{"formula": "NiPSe", "sg": "P213", "case": "(210) surface", "xc": "ML-DFT (r2SCAN)", "work function [eV]": 5.11}